Output of a DFT surrogate for known or invented materials (not first-principles results)

ML-DFT-r2SCAN run on Ba3SiPt2O9 [P63/mmc], (0001) surface, from the bulk band edges finished: E_vac − E_VBM = 4.6 eV
ML-DFT-r2SCAN run on LaHf2GaPd3Au4 [P6_3/mmc, no. 194] finished: predicted VBM–CBM gap = 0.0 eV
ML-r2SCAN+rVV10, averaged at 300 K run on C11H12ClNO3 [P-1, no. 2] finished: avg. mh* = 9 m₀
ML-r2SCAN+rVV10 run on Mn3Tl2Te2S2 [C2, no. 5] finished: bulk modulus B = 25 GPa
ML-DFT-r2SCAN run on La-Ni compound LaNi5 [P6/mmm, no. 191], La and Ni on each other's sites, charge: 0 finished: formation energy of a close antisite pair = 4.4 eV
ML-r2SCAN+rVV10 with HSE06 band edges run on Zn2V2O7(021) (C2/m)/SrTiO3(110) (Pm-3m) heterostructure finished: valence band lineup (film measured from the substrate) = -0.4 eV
ML-DFT-r2SCAN run on interface between HfGe2 and AlP(110) finished: interfacial energy σ = 0.7 J/m2
ML-DFT-r2SCAN run on barium yttrium titanium oxide (Ba2YTiO6) [C2/m, no. 12], (110) surface plane finished: surface formation energy = 0.8 J/m2
ML-r2SCAN+rVV10 with HSE06 band edges run on YGa2(0001) (P6/mmm)/MgSc2S4(100) (Fd-3m) (remark: this method failed a lab check) finished: n-type SBH = 0.2 eV
ML-HSE06 + spin-orbit coupling run on AlGaAs (Al content 56.25%)–In0.125Al0.6875Ga0.1875As0.75Sb0.25 heterointerface, (001) orientation, at the in-plane lattice constant of GaAs (remark: this method failed a lab check) finished: valence band lineup (first layer measured from the second layer) = -0.4 eV
ML-r2SCAN+rVV10 run on glassy Lu0.22As0.14Te0.14Se0.5 (remark: a learned potential made the glass) finished: per-atom formation energy = -0.8 eV atom⁻¹
ML-r2SCAN+rVV10 with HSE06 band edges run on Zr(0001) on ThO2(110) (fluorite structure) finished: n-type SBH = 1.8 eV
ML-DFT-r2SCAN run on Sc4SeS3 [Cmmm, no. 65] finished: predicted VBM–CBM gap = 0.0 eV
ML-DFT-r2SCAN run on Zr3Mo in contact with a-Al2O3, interfacial oxygen 7 nm⁻² (remark: a learned potential made the glass) finished: work of separation with slabs frozen at the interface geometry = 2.6 J/m2
ML-r2SCAN+rVV10 with HSE06 band edges run on potassium copper niobium selenide (KCu2NbSe4) [Ama2, no. 40], N(Se) defect (remark: further charges may be stable) finished: (1−/0) thermodynamic transition level above the valence band edge = 0.7 eV
ML-DFT-r2SCAN run on BaZnCdIn2Se6 [R-3, no. 148] finished: optical dielectric constant calculated with r2SCAN = 6.7
ML-r2SCAN with hybrid band edges run on a-Zr0.7Ga0.3O1.85/Si (remark: a learned potential made the glass; this method failed a lab check) finished: conduction band offset (insulator relative to the semiconductor) = 1.1 eV
ML-DFT-r2SCAN run on strontium copper hafnium selenide (Sr2Cu2HfSe5) [C2/m, no. 12], (31-1) surface plane finished: surface formation energy = 0.4 J/m2
ML-r2SCAN with HSE06 band edges run on interface between YNi and SiGe(001) (remark: this method failed a lab check) finished: n-type SBH = 0.4 eV
ML-DFT-HSE06 run on PbHBrF2 [P2_1/m, no. 11] finished: predicted VBM–CBM gap = 4.4 eV
ML-r2SCAN+rVV10 with HSE06 band edges run on Pnna SnWO4(100) on P21/c Ca3WO6(001) finished: valence band lineup (film measured from the substrate) = 2.0 eV
ML-DFT-r2SCAN run on interface between VPt3 and InGaAs2(001) finished: interfacial energy σ = 0.6 J/m2
ML-r2SCAN+rVV10 with HSE06 band edges run on Cu(111) contact to 1L α-In2Se3 (tetrahedral In down) (remark: this method failed a lab check) finished: n-type SBH = 0.3 eV
ML-r2SCAN+rVV10 run on Sn-terminated Ti2SnC(0001) with a Bi(0001) overlayer (remark: this method failed a lab check) finished: ideal work of separation = 0.7 J/m2